Output of a DFT surrogate for materials that may not exist (not calculations):

compound & theory & remark & E$_{F}$ − E$_{v}$ at the interface [eV] \\
\hline
In$_{2}$AsP(110)–Mo$_{2}$N interface & ML-r²SCAN with HSE06 band edges & this method failed a lab check & 0.87 \\
6H-SiC(0001)–YAu interface & ML-r²SCAN with HSE06 band edges & this method failed a lab check & 1.75 \\
GaN(0001)–HfPd$_{3}$ interface & ML-r²SCAN with HSE06 band edges & this method failed a lab check & 2.06 \\
In$_{2}$AsP(001)–TiNi$_{2}$Ga interface & ML-r²SCAN with HSE06 band edges & this method failed a lab check & 0.89 \\
β-Ga$_{2}$O$_{3}$(100)–Nb$_{3}$Au interface & ML-r²SCAN with HSE06 band edges & this method failed a lab check & 4.03 \\
BeTe(001)–RuO$_{2}$ interface & ML-r²SCAN with HSE06 band edges & this method failed a lab check & 0.12 \\
SiGe(110)–Mo$_{3}$S$_{4}$ interface & ML-r²SCAN with HSE06 band edges & this method failed a lab check & 0.48 \\
diamond(001)–ErAs interface & ML-r²SCAN with HSE06 band edges & this method failed a lab check; 4f levels left out & 1.06 \\